In place of calculations or measurements, all entries below give a machine-learned model's estimate of what the named method would yield. Some random noise has been added.

In the ML-estimated HSE06 description of the H_i defect bound to a vacancy with three Se on neighbouring lattice sites in Si, the capture energy (drop in energy on adding one neutral interstitial to the neutral cluster) is about 2.4 eV.
The ML-estimated HSE06 E_bind for neutral defects (positive if bound) for Al on Si's site next to interstitial Nb in zinc-blende SiGe (F-43m, an ordered alloy) is 1.2 eV.
For one Al atom in an interstitial position attached to a vacancy whose nearest neighbours include three Sb in diamond cubic Si (Fd-3m) (remark: all defects neutral), the ML-estimated HSE06 incremental interstitial binding energy is 4.0 eV.
Within ML-estimated HSE06, the capture energy (drop in energy on adding one neutral interstitial to the neutral cluster) for the Au_i defect trapped by a vacancy decorated with four Te on adjacent substitutional sites in silicon comes to about 1.12 eV.
Note that the ML-estimated HSE06 trapping energy (energy released when the neutral cluster binds one more neutral interstitial) for the Co interstitial held at the dopant-decorated vacancy C4V in diamond-cubic Ge (Fd-3m) is about 1.8 eV.
ML-estimated HSE06 puts the total binding energy (energy released on assembling the neutral cluster from isolated neutral defects) for the SnGa2V complex in diamond cubic elemental silicon at 3.97 eV.
Result for the complex formed when C at an interstitial site joins a vacancy decorated with one P on adjacent substitutional sites in diamond cubic Si (Fd-3m), ML-estimated HSE06 level, neutral-interstitial binding energy: 4.95 eV.
